1. CaCuSn$_{2}$ (No. 63): ML-DFT (r2SCAN) Im(ε) at 633 nm 17.7
2. Sr$_{5}$In (No. 14): ML-DFT (r2SCAN) Im(ε) at 633 nm 7.3
3. LaCo3C2Te2 (P3m1): ML-DFT (r2SCAN) Im(ε) at 633 nm 17.0
4. BiGa2Se4 (Imma): ML-r2SCAN+rVV10 Im(ε) at 633 nm 3.0
5. Au3In (Pmmn): ML-DFT (r2SCAN) Im(ε) at 633 nm 9.8
6. LaRhAs$_{2}$ (No. 62): ML-DFT (r2SCAN) Im(ε) at 633 nm 17.0
7. CaNiGa$_{6}$ (No. 123): ML-DFT (r2SCAN) Im(ε) at 633 nm 22.0
8. AuSi$_{2}$Ga$_{5}$ (No. 71): ML-DFT (r2SCAN) Im(ε) at 633 nm 35.1
9. Ca$_{2}$Sc$_{7}$Zn (No. 115): ML-DFT (r2SCAN) Im(ε) at 633 nm 13.5
10. Ba$_{4}$Sr$_{4}$Ga$_{3}$AgRh$_{4}$ (No. 44): ML-r2SCAN+rVV10 Im(ε) at 633 nm 14.0
11. BaPt2Si2 (I4/mmm): ML-DFT (r2SCAN) Im(ε) at 633 nm 10.8
12. YZn$_{3}$ (No. 166): ML-DFT (r2SCAN) Im(ε) at 633 nm 16.5